Surrogate-model predictions

Calculations on Si interstitial, q = +2 in ZnO (wurtzite) with ML-predicted r2SCAN yield a migration barrier of 1.03 eV. Calculations on As migration by the interstitial mechanism in HfSiO4 in I41/amd (zircon-type, charge +5) with estimated r2SCAN yield an activation energy for migration of 1.4 eV. Calculations on I on interstitial sites carrying total charge -1 in ZnTe in F-43m (zinc-blende) with ML-r2SCAN yield a migration barrier of 0.93 eV. Calculations on Bi hopping via vacancies in SiC in F-43m (3C, on C's site, paired with a vacancy of C, charge -1) with ML-HSE06 yield a migration enthalpy of 5.47 eV. Calculations on the Ba_Ni-V_Ni pair in Ni (fcc) with ML-estimated r2SCAN yield an energy barrier for diffusion (excluding formation) of 1.82 eV. With ML-estimated r2SCAN, we obtain for nitrogen hopping via vacancies in CdTe in F-43m (zinc-blende, on Te's site, paired with a vacancy of Te, charge +1) a diffusion barrier of 1.48 eV. With ML-estimated r2SCAN, we obtain for I on F moving with a neighbouring V_F [+1] in fluorite CaF2 an energy barrier for diffusion (excluding formation) of 2.23 eV. With ML-predicted r2SCAN, we obtain for Au atom at an interstitial site in the +3 charge state in tetragonal ZrO2 a migration barrier of 2.24 eV. Calculations on S atom at an interstitial site in charge state 0 in YF3 (orthorhombic) with ML-predicted HSE06 yield a migration barrier of 0.59 eV. With ML-r2SCAN, we obtain for Fe(In) diffusing via V(In), q = +2 in bixbyite In2O3 an activation energy for migration of 2.9 eV. Calculations on the Co interstitial with charge +3 in zinc-blende ZnS with estimated HSE06 yield a migration barrier of 1.11 eV. Calculations on the Cu interstitial with charge +2 in orthorhombic Si2N2O with estimated r2SCAN yield a diffusion barrier of 0.51 eV. With ML-HSE06, we obtain for Ga-site Mn with an adjacent Ga vacancy in the -4 charge state in GaP (zinc-blende) a rate-limiting migration barrier of 2.09 eV. With ML-r2SCAN, we obtain for Co interstitial, q = +3 in Si (diamond-cubic) an activation energy for migration of 0.92 eV. Calculations on the +1 state of Re interstitial in BAs in F-43m (zinc-blende) with ML-predicted HSE06 yield a migration barrier of 2.36 eV. Calculations on migration of interstitial Ta in SiGe in F-43m (ordered zinc-blende, charge +2) with estimated r2SCAN yield a hopping barrier for long-range diffusion of 2.16 eV. With estimated r2SCAN, we obtain for the F_Ti–V_Ti complex in TiSi2 (C54) a migration enthalpy of 3.67 eV. Calculations on the +2 state of S_O with a neighbouring V_O in Sc2O3 in Ia-3 (bixbyite) with ML-estimated r2SCAN yield an activation energy for migration of 1.95 eV. Calculations on Cd(Ga) diffusing via V(Ga) in charge state -2 in GaSb in F-43m (zinc-blende) with surrogate r2SCAN yield a migration barrier of 1.82 eV. With surrogate HSE06, we obtain for diffusing P interstitials with charge +1 in rhombohedral YOF a migration energy of 1.18 eV. Calculations on the +2 state of interstitially diffusing Ag in Al2O3 in C2/m (θ-phase) with estimated HSE06 yield a migration enthalpy of 0.38 eV. Calculations on substitutional Mo on the Ga sublattice diffusing with a Ga vacancy in the -2 charge state in wurtzite GaN with surrogate r2SCAN yield a hopping barrier for long-range diffusion of 2.74 eV. With surrogate DFT (r2SCAN), we obtain for vanadium interstitial migration in Cu2O in #224 (cuprite, q = +4) a migration barrier of 0.83 eV. With ML-predicted r2SCAN, we obtain for vacancy-assisted Cl on O sites (with V_O) with charge +3 in wurtzite BeO a hopping barrier for long-range diffusion of 2.62 eV.